Surrogate-model predictions

ML-predicted r2SCAN+rVV10 gives the AlB2-type ThNi$_{2}$(10$\bar{1}$0)/rhombohedral GeTe(11$\bar{2}$0) interface (remark: this method failed a lab check: work of separation) an interfacial work of separation of 3.1 J/m^2.

ML-predicted r2SCAN+rVV10 predicts that Pb(001) on Al-ended LiAlO2(101) (γ-LiAlO2 structure) (remark: this method failed a lab check: a work of adhesion's change between two substrates) has an interfacial work of separation of 0.6 J/m^2.

ML-predicted r2SCAN+rVV10 predicts that the face-centered cubic Au(100)/cubic PdCu$_{3}$(100) interface has an interfacial work of separation of 3.2 J/m^2.

ML-predicted r2SCAN+rVV10 predicts that the tetragonal Sn(110)/tetragonal La$_{2}$O$_{2}$Te(101) interface (remark: this method failed a lab check: work of separation) has an interfacial work of separation of 0.6 J/m^2.

ML-predicted r2SCAN+rVV10 gives the cubic Co$_{2}$MnGa(111)/rhombohedral MoB$_{2}$(10$\bar{1}$1) interface an interfacial work of separation of 5.1 J/m^2.

ML-predicted r2SCAN+rVV10 predicts that the hexagonal Zr(10$\bar{1}$1)/ilmenite-type CaSnO$_{3}$(01$\bar{1}$2) interface (remark: this method failed a lab check: work of separation) has an interfacial work of separation of 3.1 J/m^2.

ML-predicted r2SCAN+rVV10 gives the antifluorite Rh$_{2}$P(111)/hexagonal WC(10$\bar{1}$1) interface an interfacial work of separation of 3.6 J/m^2.

ML-predicted r2SCAN+rVV10 gives the tetragonal TiAl$_{3}$(112)/cubic ZrC(100) interface an interfacial work of separation of 2.4 J/m^2.

ML-predicted r2SCAN+rVV10 predicts that the trigonal Sm$_{2}$O$_{2}$Se(01$\bar{1}$1)/orthorhombic SrCaSi(001) interface has an interfacial work of separation of 1 J/m^2.

ML-predicted r2SCAN+rVV10 predicts that the face-centered cubic Pt(111)/tetragonal Ni$_{2}$B(110) interface has an interfacial work of separation of 4.2 J/m^2.

ML-predicted r2SCAN+rVV10 gives Ba(110) on a Mg-terminated MgB$_{2}$(0001) (aluminium diboride type) substrate (remark: this method has passed no lab check, and failed one on pairs that react) an interfacial work of separation of 1.1 J/m^2.

ML-predicted r2SCAN+rVV10 predicts that P63mc GaN(10-10) on Pna21 CdP2(100) has an interfacial work of separation of 1.3 J/m^2.

ML-predicted r2SCAN+rVV10 gives the tetragonal YB$_{4}$(001)/tetragonal Ca$_{4}$As$_{2}$O(001) interface (remark: this method failed a lab check: work of separation) an interfacial work of separation of 2.1 J/m^2.

ML-predicted r2SCAN+rVV10 predicts that Pm-3m BaNbO3(100) on P-1 Nb2Se9(001) (remark: this method failed a lab check: work of separation) has an interfacial work of separation of 1.2 J/m^2.

ML-predicted r2SCAN+rVV10 predicts that the orthorhombic Ca$_{2}$Si(011)/bixbyite Dy$_{2}$O$_{3}$(110) interface has an interfacial work of separation of 1.4 J/m^2.

ML-predicted r2SCAN+rVV10 gives the rhombohedral Y$_{2}$C(0001)/D019 Ti$_{3}$Al(10$\bar{1}$0) interface an interfacial work of separation of 2.6 J/m^2.

ML-predicted r2SCAN+rVV10 predicts that the hexagonal Tc(0001)/monoclinic Al$_{2}$O$_{3}$(100) interface (remark: this method failed a lab check: work of separation) has an interfacial work of separation of 1 J/m^2.

ML-predicted r2SCAN+rVV10 gives the tetragonal Ti$_{5}$Si$_{4}$(100)/tetragonal TaAs(101) interface an interfacial work of separation of 3.4 J/m^2.

ML-predicted r2SCAN+rVV10 gives the B35 CoSn(0001)/MAX-phase Ti$_{2}$GaN(0001) interface an interfacial work of separation of 5.1 J/m^2.

ML-predicted r2SCAN+rVV10 predicts that the orthorhombic ZnSb(100)/tetragonal BiOI(001) interface has an interfacial work of separation of 0.2 J/m^2.

ML-predicted r2SCAN+rVV10 gives P21/m Pt6Si5(001) on Fm-3m Ag(110) an interfacial work of separation of 2.3 J/m^2.

ML-predicted r2SCAN+rVV10 predicts that Ca(001) on K-ended KMgF3(001) (cubic perovskite structure) (remark: this method failed a lab check: a work of adhesion's change between two substrates) has an interfacial work of separation of 0.2 J/m^2.

ML-predicted r2SCAN+rVV10 gives the cubic TiIr$_{3}$(100)/tetragonal TaMoN(001) interface an interfacial work of separation of 3.2 J/m^2.

ML-predicted r2SCAN+rVV10 predicts that I-42d MgGeAs2(110) on P-3m1 SnSe2(0001) has an interfacial work of separation of 0.2 J/m^2.

ML-predicted r2SCAN+rVV10 predicts that I4/mcm CuAl2(211) on Pm-3m YMg(100) has an interfacial work of separation of 2.7 J/m^2.

ML-predicted r2SCAN+rVV10 predicts that the hexagonal WC(11$\bar{2}$0)/cubic InAs(111)A interface (remark: this method failed a lab check: work of separation) has an interfacial work of separation of 2 J/m^2.

ML-predicted r2SCAN+rVV10 gives the orthorhombic GeSe(100)/trigonal Sm$_{2}$O$_{2}$S(0001) interface an interfacial work of separation of 0.5 J/m^2.

ML-predicted r2SCAN+rVV10 gives the orthorhombic AuSn$_{4}$(001)/GaSe(0001) [P6$_{3}$/mmc] interface (remark: this method failed a lab check: work of separation) an interfacial work of separation of 0.3 J/m^2.

ML-predicted r2SCAN+rVV10 gives CuAu(101) on Pt-ended PtCoO2(0001) (delafossite structure) (remark: this method has passed no lab check, and failed one on pairs that react) an interfacial work of separation of 4.2 J/m^2.

ML-predicted r2SCAN+rVV10 predicts that I4/mmm WSi2(110) on I4/m CsAgO(110) (remark: this method failed a lab check: work of separation) has an interfacial work of separation of 0.9 J/m^2.

ML-predicted r2SCAN+rVV10 predicts that the B1 ErAs(100)/cubic Fe(100) interface has an interfacial work of separation of 2.8 J/m^2.

ML-predicted r2SCAN+rVV10 predicts that the hexagonal MoP(0001)/monoclinic Pt$_{3}$Si(10$\bar{1}$) interface has an interfacial work of separation of 4.3 J/m^2.